Machine-learning estimates (not first-principles results).

formula  method  γ_int [J/m^2]
VPd₂/InP(001) Schottky junction  ML-DFT (r2SCAN)  -0.06
PdCu/BAs(110) Schottky junction  ML-DFT (r2SCAN)  0.79
ScRh3 on AlGaAs2(110)  ML-DFT (r2SCAN)  -0.09
Sc₅Sn₃/AlGaN₂(0001) Schottky junction  ML-DFT (r2SCAN)  -0.10
LaZn/GaN(101̄0) Schottky junction  ML-DFT (r2SCAN)  -0.21
PtGe₂/InP(001) Schottky junction  ML-DFT (r2SCAN)  0.67
Sc₂Pt/α-Ga₂O₃(112̄0) Schottky junction  ML-DFT (r2SCAN)  -5.45
Na/ZnS(110) Schottky junction  ML-DFT (r2SCAN)  -2.26
Cr₃Si/Ge(001) Schottky junction  ML-DFT (r2SCAN)  2.03
Ir/Ga₂AsSb(110) Schottky junction  ML-DFT (r2SCAN)  0.69
ZrB₂/ZnSe(001) Schottky junction  ML-DFT (r2SCAN)  0.95
Ti3Ir on GaP(001)  ML-DFT (r2SCAN)  -0.15